These calculated values have been blurred a little, so none is exact

Calculations on As_i migration in zinc-blende ZnTe (singly negative) with approximate hybrid DFT (HSE06) yield a migration barrier for 3D diffusion of 0.43 eV. Calculations on C_i migration in rock-salt MgO (net charge 0, unpaired electrons: 2) with approximate DFT (r2SCAN) yield a migration barrier for 3D diffusion of 2.98 eV. Calculations on Ge_i migration in bixbyite Y2O3 (net charge 0) with approximate DFT (r2SCAN) yield a migration barrier for 3D diffusion of 1.37 eV. Calculations on Br migration by the interstitial mechanism in InGaAs2 (P-4m2) (ordered zinc-blende, charge -1) with approximate DFT (r2SCAN) yield a 2D migration barrier in the (0 0 1) plane of 1.16 eV. Calculations on W migration by the interstitial mechanism in Y3Al5O12 (Ia-3d) (garnet, charge +2, unpaired electrons: 2) with approximate DFT (r2SCAN) yield a migration barrier for 3D diffusion of 1.45 eV. Calculations on O_i migration in diamond-cubic Ge (net charge 0) with approximate hybrid DFT (HSE06) (remark: At the highest saddle the closed shell isn't the lowest electronic state) yield a migration barrier for 3D diffusion of 2.03 eV. With approximate DFT (r2SCAN), we obtain for Pd_i migration in bulk 2H-MoS2 (net charge 0) a 2D migration barrier in the (0 0 1) plane of 0.38 eV. With approximate hybrid DFT (HSE06), we obtain for Ta_i migration in wurtzite AlN (doubly positive, unpaired electrons: 1) a 2D migration barrier in the (0 0 1) plane of 1.65 eV. With approximate DFT (r2SCAN), we obtain for Zr_i migration in hexagonal La2O3 (net charge +4) a 2D migration barrier in the (0 0 1) plane of 1.23 eV. Calculations on V_Cu-mediated Au_Cu diffusion in fcc Cu with approximate DFT (r2SCAN) yield a migration barrier for 3D diffusion of 0.75 eV. With approximate DFT (r2SCAN), we obtain for Br_i migration in α-quartz SiO2 (singly negative) (remark: The lowest form's or the saddle's largest moves, in the smaller cell and then in HSE06, add up to over 0.8 Å, so HSE06's value is less sure) a [0 0 1] migration barrier of 0.16 eV. Calculations on interstitial vanadium diffusion in zinc-blende GaP (net charge 0, unpaired electrons: 5) with approximate DFT (r2SCAN) yield a migration barrier for 3D diffusion of 0.34 eV. Calculations on V_Y-mediated Sn_Y diffusion in rhombohedral YOF (doubly negative) with approximate DFT (r2SCAN) yield a 2D migration barrier in the (0 0 1) plane of 3.53 eV. With approximate DFT (r2SCAN), we obtain for B_i migration in tetragonal ZrO2 (triply positive) (remark: With this defect the whole of the smaller supercell can distort from the tetragonal structure, and fall in r2SCAN by 0.2 eV) a 2D migration barrier in the (0 0 1) plane of 1.57 eV. Calculations on S migration by the interstitial mechanism in Cu2O (Pn-3m) (cuprite, charge 0, unpaired electrons: 2) with approximate DFT (r2SCAN) yield a migration barrier for 3D diffusion of 0.94 eV. Calculations on Ti_i migration in zinc-blende GaAs (doubly positive, unpaired electrons: 2) with approximate DFT (r2SCAN) yield a migration barrier for 3D diffusion of 1.15 eV.